Q: What does ML-r2SCAN + SOC give for K2IClF8 (#71)?
A: The conduction spin splitting is 0.0 meV.